# A fitted model's guesses for real and hypothetical materials

ML-r²SCAN predicts that paired Rb-on-U and U-on-Rb antisites in RbUO$_2$(AsO$_3$)$_3$ (space group R-3c) (charge: 0) has an energy cost of swapping two nearby atoms of 6.8 eV.
ML-r²SCAN gives paired Ca-on-Hf and Hf-on-Ca antisites in Ca$_2$Hf$_7$O$_{16}$ (space group R-3) (charge: 0) an energy cost of swapping two nearby atoms of 1.6 eV.
ML-r²SCAN gives paired Li-on-Nb and Nb-on-Li antisites in lithium metaniobate (space group P-1) (charge: 0) an energy cost of swapping two nearby atoms of 2.0 eV.
ML-r²SCAN gives paired Ga-on-Cu and Cu-on-Ga antisites in Mg$_2$GaCu$_2$Au (space group P3m1) (charge: 0) an energy cost of swapping two nearby atoms of 0.3 eV.
ML-r²SCAN gives paired Ge-on-Mn and Mn-on-Ge antisites in PmMnNi$_6$Ge$_4$ (space group Cmcm) (charge: 0) an energy cost of swapping two nearby atoms of 1.0 eV.
ML-r²SCAN gives paired Ir-on-Ti and Ti-on-Ir antisites in Ti$_3$IrO$_8$ (space group Immm) (charge: 0) an energy cost of swapping two nearby atoms of -0.3 eV.
ML-r²SCAN gives paired Hg-on-Be and Be-on-Hg antisites in HgBe$_7$Te$_8$ (space group F-43m) (charge: 0) an energy cost of swapping two nearby atoms of -0.1 eV.
ML-r²SCAN predicts that paired Cu-on-Zn and Zn-on-Cu antisites in Ba$_2$Cu$_2$ZnO$_2$S$_2$ (space group I4/mmm) (charge: 0) has an energy cost of swapping two nearby atoms of 1.5 eV.
ML-r²SCAN gives paired Si-on-Zr and Zr-on-Si antisites in dizirconium silicide (space group I4/mcm) (charge: 0) an energy cost of swapping two nearby atoms of 4.7 eV.
ML-r²SCAN gives paired Ge-on-Sb and Sb-on-Ge antisites in Ag$_4$Ge$_4$Sb$_4$Se$_3$S$_9$ (space group Cm) (charge: 0) an energy cost of swapping two nearby atoms of 0.2 eV.
ML-r²SCAN predicts that paired Rh-on-Mo and Mo-on-Rh antisites in Rh$_2$Mo$_3$O$_{12}$ (space group Pbcn) (charge: 0) has an energy cost of swapping two nearby atoms of 3.8 eV.
ML-r²SCAN gives Co and Sn on each other's sites in Co3Sn4 (space group C2/m) (charge: 0) an energy cost of swapping two nearby atoms of 2.0 eV.
ML-r²SCAN predicts that paired C-on-Sc and Sc-on-C antisites in Sc$_5$C$_2$ (space group P6$_3$/mmc) (charge: 0) has an energy cost of swapping two nearby atoms of 7.3 eV.
ML-r²SCAN+rVV10 gives paired N-on-O and O-on-N antisites in B$_{14}$H$_8$Cu$_2$N$_6$O (space group C2/c) (charge: 0) an energy cost of swapping two nearby atoms of 0.1 eV.
ML-r²SCAN predicts that paired In-on-Rh and Rh-on-In antisites in MgRh$_3$In$_2$ (space group P-1) (charge: 0) has an energy cost of swapping two nearby atoms of 1.9 eV.
ML-r²SCAN gives Fe and Pb on each other's sites in Fe21Pb2B6 (space group Fm-3m) (charge: 0) an energy cost of swapping two nearby atoms of 0.8 eV.
ML-r²SCAN predicts that paired Si-on-Sb and Sb-on-Si antisites in Zr$_2$GaSi$_2$Sb (space group Cmcm) (charge: 0) has an energy cost of swapping two nearby atoms of 0.9 eV.
ML-r²SCAN gives paired Hf-on-Zn and Zn-on-Hf antisites in Zn$_2$HfO$_4$ (space group Imma) (charge: 0) an energy cost of swapping two nearby atoms of 0.4 eV.
ML-r²SCAN predicts that H and Mn on each other's sites in Mn2P4H2Se7O7 (space group P21) (charge: 0) has an energy cost of swapping two nearby atoms of 1.1 eV.
ML-r²SCAN+rVV10 gives paired Al-on-Ga and Ga-on-Al antisites in Ga$_2$AlAs$_3$ (space group I-4m2) (charge: 0) an energy cost of swapping two nearby atoms of 0.0 eV.
ML-r²SCAN+rVV10 gives paired W-on-Se and Se-on-W antisites in tungsten(IV) selenide (space group R3m) (charge: 0) an energy cost of swapping two nearby atoms of 9.6 eV.
ML-r²SCAN predicts that La and Ir on each other's sites in La3IrSb (space group Pnma) (charge: 0) has an energy cost of swapping two nearby atoms of 3.8 eV.
ML-r²SCAN gives paired Zn-on-Ni and Ni-on-Zn antisites in Ni$_3$Zn$_3$Ge$_4$ (space group Im-3m) (charge: 0) an energy cost of swapping two nearby atoms of 1.2 eV.
ML-r²SCAN gives Ga and La on each other's sites in LaPd3Ga9 (space group C2/m) (charge: 0) an energy cost of swapping two nearby atoms of 2.3 eV.